Q: What does ML-r2SCAN with HSE06's shift give for a-Hf-S-As-Sb (28 at.% S, 21 at.% As and 10 at.% Sb, balance Hf) (remark: a learned potential made the glass; this method failed a lab check)?
A: The predicted optical band gap E$_{g}$ from the Tauc plot is 2.12 eV.

Q: What does ML-r2SCAN meta-GGA give for Ti$_{2}$TaPt$_{3}$ (Imma)?
A: The plasma frequency is 4.66 eV.

Task: estimate the ML-r2SCAN with HSE06's shift result for a-Te-Si-Bi (35 at.% Si and 4 at.% Bi, balance Te) (remark: a learned potential made the glass; this method failed a lab check).
Answer: predicted optical band gap E$_{g}$ from the Tauc plot 1.18 eV

Task: estimate the ML-r2SCAN+rVV10 with HSE06 band edges result for cubic Au(111) on a tetragonal CdSiAs$_{2}$(101) substrate (remark: this method failed a lab check).
Answer: Schottky barrier to the conduction band 0.94 eV

Task: estimate the ML-r2SCAN meta-GGA result for CaCo$_{3}$Si$_{2}$ (Ama2).
Answer: plasma frequency 2.62 eV

Task: estimate the ML-r2SCAN+rVV10 result for amorphous Ge20Sb36Te44 (remark: a learned potential made the glass).
Answer: density ρ 5.80 g/cm^3

Q: What does ML-r2SCAN meta-GGA give for the (132) surface of Sr4Ga3Si (Pmm2)?
A: The work function Φ is 2.89 eV.

Task: estimate the ML-HSE06 hybrid DFT result for the (100) U$_{2}$ZnIn$_{2}$O$_{10}$ surface (Pnma) (from the bulk band edges).
Answer: ionization potential (IP) 7.87 eV

Task: estimate the ML-r2SCAN+rVV10 result for amorphous tin aluminum oxide (Al/(Sn+Al) = 0.42) (remark: a learned potential made the glass).
Answer: density ρ 5.49 g/cm^3

Task: estimate the ML-r2SCAN with HSE06 band edges result for a film of Zr$_{2}$Ga on diamond(100) (remark: this method failed a lab check).
Answer: Schottky barrier to the conduction band 3.94 eV

Q: What does ML-r2SCAN+rVV10 with HSE06 band edges give for Au(111)/CaZrO$_{3}$(001)?
A: The Schottky barrier to the conduction band is 2.66 eV.

Q: What does ML-r2SCAN meta-GGA give for Ba$_{4}$MgCr$_{2}$F$_{16}$ (P6$_{3}$mc)?
A: The electron band mass is 28 m_0.

Q: What does ML-r2SCAN meta-GGA give for TiW$_{3}$Si$_{2}$ (Fmm2)?
A: The bulk elastic modulus is 257 GPa.

Task: estimate the ML-r2SCAN meta-GGA result for the (10$\bar{1}$1) BaIr$_{2}$Ga$_{2}$ surface (P3$_{2}$21).
Answer: surface energy σ 1.18 J/m²

Task: estimate the ML-r2SCAN meta-GGA result for Li$_{3}$SbTi$_{4}$Fe$_{2}$Pt$_{3}$Ge$_{5}$ (C2).
Answer: bulk elastic modulus 140 GPa

Q: What does an ML model of a learned potential give for amorphous Si51Sc33Mg16 oxide?
A: The density ρ is 2.85 g/cm^3.

Task: estimate the ML-r2SCAN meta-GGA result for a dilute Al solute in Pd (Fm-3m).
Answer: enthalpy of dissolution of the solute from its elemental form -2.68 eV

Task: estimate the ML-r2SCAN+rVV10 with HSE06 band edges result for cubic TiC(100) on a Rb$_{3}$P(100) [Fm$\bar{3}$m] substrate, lattice match 2 (remark: this method failed a lab check).
Answer: Schottky barrier to the conduction band 1.15 eV

Task: estimate the ML-r2SCAN with HSE06 band edges result for O replacing As in MgAs$_{4}$ (P4$_{1}$2$_{1}$2) (remark: further charges may be stable).
Answer: acceptor level (0/-) above E$_{v}$ 0.72 eV

Q: What does ML-r2SCAN meta-GGA give for Co2Fe2SmB (Cmm2)?
A: The E$_{form}$ is -0.17 eV atom⁻¹.

Task: estimate the ML-r2SCAN+rVV10 result for cubic BeTe(100)/cubic SrTiO$_{3}$(100), lattice match 2 (remark: this method failed a lab check).
Answer: interfacial work of separation 1.53 J/m²

Task: estimate the ML-r2SCAN with HSE06 band edges result for Sc replacing Mg in CaTi2O4-type magnesium aluminum oxide (remark: further charges may be stable).
Answer: donor level (+/0) above E$_{v}$ 6.21 eV

Task: estimate the ML-r2SCAN meta-GGA result for PtAuSn2 (P-3m1).
Answer: E$_{form}$ -0.37 eV atom⁻¹

Task: estimate the ML-r2SCAN+U result for PbRuS$_{3}$ (P2$_{1}$).
Answer: bulk elastic modulus 57 GPa

Q: What does ML-r2SCAN+rVV10 give for LiCu$_{4}$Mg$_{9}$BeAl$_{5}$Se$_{20}$ (P1)?
A: The bulk elastic modulus is 58 GPa.

Q: What does ML-HSE06 hybrid DFT give for a N vacancy in Ca$_{5}$PN$_{5}$ (Pbcm) (remark: further charges may be stable)?
A: The donor level (+/0) above E$_{v}$ is 2.48 eV.

Task: estimate the ML-r2SCAN meta-GGA result for Y$_{2}$CuSe$_{4}$ (P2$_{1}$/m).
Answer: intrinsic resistivity at 300 K 39.2 uOhm cm

Q: What does ML-r2SCAN meta-GGA give for CeAgZnAs2 (P3m1)?
A: The modulus of rigidity (G) is 28.7 GPa.

Q: What does ML-HSE06 hybrid DFT give for Y$_{3}$PON$_{4}$ (I4/mcm)?
A: The predicted band gap is 2.74 eV.

Q: What does ML-r2SCAN meta-GGA give for the (023) Sr$_{5}$Cu$_{5}$O$_{8}$ surface (Cmcm)?
A: The work function Φ is 3.39 eV.

Q: What does ML-r2SCAN meta-GGA give for Sb in W at 800 K?
A: The grain boundary segregation free energy is -1.81 eV.

Q: What does ML-HSE06 hybrid DFT give for Ca$_{5}$VP$_{5}$ (Pbcm)?
A: The electronic contribution to the dielectric constant is 8.9.